ML-HSE predicts that amorphous Al0.41Si0.37La0.12Ti0.1Ox (remark: a learned potential made the glass) has a predicted electronic band gap taking tail states into account of 4.75 eV.
ML-r²SCAN with HSE06 band edges gives S-site F in tetragonal copper(I) sulfide (under the most favorable growth conditions for the defect) (remark: further charges may be stable) a formation energy (EF = Eg/2) of 1.55 eV.
ML-r²SCAN+rVV10 predicts that PtGa2SiS6 in P3m1 (remark: without LO-TO splitting) has an ω_max(Γ) of 521 cm-1.
ML-r²SCAN+rVV10 with HSE06 band edges predicts that a tetragonal BaHI(001)/C-type Lu2O3(100) heterostructure has a valence band lineup (BaHI measured from Lu2O3) of 1.41 eV.
ML-r²SCAN gives triclinic aluminum arsenate (AlAsO4) in P-1 (remark: without LO-TO splitting) an ω_max(Γ) of 981 cm-1.
ML-r²SCAN predicts that monoclinic Bi2Ca6PS(001) in P2_1/c has an electron work function of 2.68 eV.
ML-r²SCAN+rVV10 predicts that AuAl2(111)/1L-PdSe2 has an unrelaxed work of adhesion of 2.08 J/m².
ML-r²SCAN with HSE06 band edges predicts that the TaRu/Si(110) interface, with segregated Li (remark: this method failed a lab check) has an n-type barrier height of 0.51 eV.